Machine-learning estimates, not calculations

| Compound | Functional | Remark | Work of separation [J/m²] |
|---|---|---|---|
| Ir(111) on NiSi(011) (MnP structure) | ML-predicted r2SCAN+rVV10 | this method has passed no lab check, and failed one on pairs that react | 4.2 |
| Y(0001)/rutile-type IrO2(101) interface | ML-predicted r2SCAN+rVV10 | this method has passed no lab check, and failed one on pairs that react | 5.8 |
| tetragonal BaNb4O6(001)/emplectite BiCuS2(001) interface | ML-predicted r2SCAN+rVV10 | this method failed a lab check: work of separation | 0.9 |
| tetragonal TaAs(101)/ζ-Fe2N-type W2C(101) interface | ML-predicted r2SCAN+rVV10 | - | 4.2 |
| body-centered cubic Nb(110)/A15 W(110) interface | ML-predicted r2SCAN+rVV10 | - | 5 |
| P6/mmm LaCu2(10-10) on Fd-3m Ge(111) | ML-predicted r2SCAN+rVV10 | this method failed a lab check: work of separation | 2.3 |
| tetragonal Zr2Si(001)/cubic InSb(100) interface | ML-predicted r2SCAN+rVV10 | this method failed a lab check: work of separation | 2.6 |
| I4/mcm Mo5Si3(100) on P42/nmc HfO2(001) | ML-predicted r2SCAN+rVV10 | this method failed a lab check: work of separation | 1.6 |
| body-centered cubic Nb(111)/CsCl-type HoRh(110) interface | ML-predicted r2SCAN+rVV10 | - | 3.3 |
| cubic LuPd(110)/cubic La(111) interface | ML-predicted r2SCAN+rVV10 | - | 2 |
| cubic LuRh2(111)/face-centered cubic Ac(111) interface | ML-predicted r2SCAN+rVV10 | - | 3.5 |
| orthorhombic BaAg2(011)/cubic NaBr(110) interface | ML-predicted r2SCAN+rVV10 | this method failed a lab check: work of separation | 0.6 |
| tetragonal Pt3Ge(112)/monoclinic LaTaO4(001) interface | ML-predicted r2SCAN+rVV10 | this method failed a lab check: work of separation | 1.3 |
| Cmcm Hf3AlN(010) on Fd-3m LaNi2(110) | ML-predicted r2SCAN+rVV10 | - | 3.7 |
| rhombohedral PdCoO2(0001)/rhombohedral CaPtF6(01-12) interface | ML-predicted r2SCAN+rVV10 | this method failed a lab check: work of separation | 1.4 |
| hexagonal Be(10-10)/antifluorite Rh2P(110) interface | ML-predicted r2SCAN+rVV10 | - | 3.4 |
| C11b TaNi2(001)/rhombohedral LaCuO2(01-12) interface | ML-predicted r2SCAN+rVV10 | this method failed a lab check: work of separation | 1.9 |
| hexagonal ZnO(10-10)/tetragonal SrMoO4(101) interface | ML-predicted r2SCAN+rVV10 | - | 0.8 |
| I4/mmm TiAl3(112) on I41md NbP(001) | ML-predicted r2SCAN+rVV10 | - | 4 |
| cubic TiNiSn(110)/cubic CdS(110) interface | ML-predicted r2SCAN+rVV10 | - | 2.1 |
| hexagonal MnBi(10-10)/cubic Mo3Ga(110) interface | ML-predicted r2SCAN+rVV10 | - | 2.9 |
| tetragonal Ta2B(001)/face-centered cubic Rh(110) interface | ML-predicted r2SCAN+rVV10 | - | 5.9 |
| tetragonal Nb5Se4(100)/α-Al(100) interface | ML-predicted r2SCAN+rVV10 | - | 0.6 |
| P6/mmm FeSn(0001) on Pm-3m RbHgF3(110) | ML-predicted r2SCAN+rVV10 | this method failed a lab check: work of separation | 1.9 |